GaO2H (space group Pmn21, No. 31) by ML-DFT (r2SCAN) → electronic permittivity by r2SCAN 3.62
Co6Fe18ZnTa4Mg3 (space group I-42d, No. 122) by ML-DFT (r2SCAN) → energy of formation 0.01 eV per atom
Hg0.375Cd0.125Mg0.5Te/Hg0.375Cd0.625Se0.5625Te0.4375 on Hg0.625Zn0.375Te(001) by ML-HSE06 + SOC (remark: this method failed a lab check) → hole barrier from the first layer into the second 0.00 eV
a-HfO2 with an Al3Ti metal gate, with 2 interfacial O atoms per nm² by ML-DFT (r2SCAN) (remark: a learned potential made the glass; this method failed a lab check) → effective work function 3.60 eV